## TiCu/Ga$_{2}$AsP(110) contact
ML-r2SCAN results
interfacial energy: -0.25 J/m2

## La$_{3}$Sn$_{7}$/BP(110) contact
ML-r2SCAN results
interfacial energy: 1.06 J/m2

## TiRe/ZnO(000$\bar{1}$) contact
ML-r2SCAN results
interfacial energy: -1.65 J/m2

## Dy/SiGe(110) contact
ML-r2SCAN results
interfacial energy: -2.46 J/m2

## CaAg/GaN(0001) contact
ML-r2SCAN results
interfacial energy: 0.95 J/m2

## Mg$_{2}$Au/3C-SiC(001) contact
ML-r2SCAN results
interfacial energy: 1.73 J/m2

## Sc$_{5}$Sn$_{3}$/Si(001) contact, with F segregation
ML-r2SCAN results
interfacial energy: -0.79 J/m2

## MgY/O-terminated diamond(111) contact
ML-r2SCAN results
interfacial energy: -6.53 J/m2

## Ta$_{2}$C/InAs(001) contact
ML-r2SCAN results
interfacial energy: 1.09 J/m2

## Hf$_{5}$Si$_{3}$/InAs(001) contact
ML-r2SCAN results
interfacial energy: 0.14 J/m2

## LaNi5 on GaN(10-10)
ML-r2SCAN results
interfacial energy: 0.94 J/m2

## V$_{3}$Pd/InGaP$_{2}$(110) contact
ML-r2SCAN results
interfacial energy: 0.17 J/m2

## GdSi/AlN(10$\bar{1}$0) contact
ML-r2SCAN results
interfacial energy: 1.74 J/m2

## ZrOs on diamond(001)
ML-r2SCAN results
interfacial energy: 3.47 J/m2

## VSb$_{2}$/AlSb(001) contact
ML-r2SCAN results
interfacial energy: 0.86 J/m2

## Ta$_{2}$C/Cd$_{2}$SeTe(110) contact
ML-r2SCAN results
interfacial energy: 1.26 J/m2

## ScPt on AlGaN2(000-1)
ML-r2SCAN results
interfacial energy: 0.61 J/m2

## Hf$_{5}$Si$_{3}$/Si(001) contact, with Ga segregation
ML-r2SCAN results
interfacial energy: 0.97 J/m2

## VCoSi/BeTe(001) contact
ML-r2SCAN results
interfacial energy: 2.00 J/m2

## Ti$_{5}$Si$_{3}$/ZnO(000$\bar{1}$) contact
ML-r2SCAN results
interfacial energy: -2.13 J/m2

## HfRh/ZnS(001) contact
ML-r2SCAN results
interfacial energy: 0.02 J/m2

## ErGa$_{3}$/β-Ga$_{2}$O$_{3}$(010) contact
ML-r2SCAN results
interfacial energy: -0.34 J/m2

## Y/AlN(0001) contact
ML-r2SCAN results
interfacial energy: 0.17 J/m2

## Mo$_{3}$S$_{4}$/InAs(001) contact
ML-r2SCAN results
interfacial energy: 0.64 J/m2

## Mo3Si on InGaP2(110)
ML-r2SCAN results
interfacial energy: 1.31 J/m2

## ZrC/SiGe(110) contact
ML-r2SCAN results
interfacial energy: 0.80 J/m2

## Zr$_{5}$Ge$_{3}$/AlGaSb$_{2}$(110) contact
ML-r2SCAN results
interfacial energy: 0.66 J/m2

## WB$_{2}$/AlN(10$\bar{1}$0) contact
ML-r2SCAN results
interfacial energy: 2.42 J/m2

## AuGa on SiGe(001)
ML-r2SCAN results
interfacial energy: 0.72 J/m2

## ZrGe$_{2}$/ZnSe(001) contact
ML-r2SCAN results
interfacial energy: -0.24 J/m2

## LaPt$_{5}$/AlGaN$_{2}$(0001) contact
ML-r2SCAN results
interfacial energy: 1.01 J/m2

## Gd$_{3}$Si$_{5}$/c-BN(110) contact
ML-r2SCAN results
interfacial energy: 2.78 J/m2